Formula & Space group & Case & Functional & Remark & Result \\
\hline
Co$_{4}$NiO$_{5}$ & C2/m & - & ML-r2SCAN+U shifted to the HSE06 gap & - & α at 589 nm (direct transitions only) 0.0 per μm \\
Rh(001) on VSi2(0001) (C40 structure) & - & - & ML-r2SCAN+rVV10 & this method failed a lab check & W$_{ad}$ (capped at 2γ_metal) 5.6 J/m² \\
Y$_{3}$Sc$_{2}$Zn$_{3}$ & Immm & - & ML-r2SCAN & - & Young's modulus (Y) 93 GPa \\
PbIn$_{2}$Te$_{2}$S$_{2}$ & R$\bar{3}$m & - & ML-r2SCAN+rVV10 shifted to the HSE06 gap & - & refractive index n$_{c}$ at 589 nm 3.55 \\
Y$_{3}$Sc$_{8}$Cu$_{3}$Bi$_{2}$O$_{24}$ & P$\bar{1}$ & - & ML-r2SCAN & - & density ρ 5.50 g/cm3 \\
Os2SI2 & R3m & - & ML-rev-vdW-DF2 & - & N(E$_{F}$) 0.411 per eV per atom \\
Li$_{3}$Ta$_{6}$Ga$_{6}$Fe$_{7}$Pt$_{3}$ & C2 & - & ML-r2SCAN & - & solar energy absorption of an opaque layer 47.3 % \\
AuSi$_{15}$B$_{8}$P$_{8}$ & C2 & - & ML-r2SCAN & - & v$_{l}$ 8.51 km/s \\
Zn$_{2}$Al$_{3}$RhO$_{8}$ & R$\bar{3}$m & at 300 K & ML-r2SCAN+U & - & ρc_v 2.92 MJ/(m³ K) \\
Pb$_{4}$Ho$_{3}$InO$_{14}$ & P2$_{1}$ & - & ML-r2SCAN shifted to the HSE06 gap & - & Δn(589 nm) 0.037 \\
CaCdBi & C2/m & - & ML-r2SCAN+rVV10 & - & R at λ = 550 nm 50.4 % \\
RbTlRuBr$_{6}$ & P$\bar{3}$1c & - & ML-r2SCAN+rVV10 & - & predicted lowest direct bandgap 0.45 eV \\
Nb$_{2}$WSe$_{4}$S$_{2}$ & R3m & - & ML-r2SCAN+rVV10 & - & Im ε$_{inter}$ at ħω = 1.25 eV 2.14 \\
Cs$_{2}$GdYPu$_{2}$Ga$_{2}$O$_{12}$ & C2/c & - & ML-r2SCAN+U & - & volume 16.6 Å3/atom \\
Y$_{4}$Te$_{3}$Se$_{3}$ & Cm & - & ML-r2SCAN+rVV10 & - & predicted bandgap volume deformation potential α$_{V}$ 3.46 eV \\
ZnAlNS & R3m & Al$_{Zn}$ defect & ML-HSE06 & further charges may be stable & charge-state transition level (+1/0) under the CBM 0.03 eV \\
VZnF5 & P-1 & - & ML-r2SCAN+U & - & energy of the next same-spin conduction band above the lowest conduction band 0.84 eV \\
Fe3RuGe4 & Pm & - & ML-r2SCAN & - & C$_{12}$ 92 GPa \\
ScRhBi & F$\bar{4}$3m & - & ML-r2SCAN & - & energy of cohesion 4.73 eV atom⁻¹ \\
Sb$_{3}$As$_{3}$S$_{2}$O$_{2}$ & R$\bar{3}$m & - & ML-r2SCAN & - & R at λ = 650 nm 40.1 % \\
Ba$_{3}$MgAl$_{2}$Te$_{7}$P$_{4}$ & Cmc2$_{1}$ & - & ML-r2SCAN & - & net magnetic moment μ 0.000 Bohr magnetons per atom \\
C$_{26}$H$_{30}$Cu$_{2}$Se$_{4}$O$_{10}$ & P$\bar{1}$ & - & ML-r2SCAN+rVV10 & - & maximum local spin magnetic moment μ$_{spin}$ within a sphere 0.60 μB \\
Zr$_{6}$Cr$_{3}$Ni$_{2}$Ge$_{9}$ & Cmc2$_{1}$ & - & ML-r2SCAN & - & C$_{44}$ 75.1 GPa \\
BaZn$_{2}$V$_{2}$O$_{8}$ & P$\bar{6}$m2 & - & ML-r2SCAN & - & DOS-weighted average phonon frequency ω$_{av}$ 361 cm^-1 \\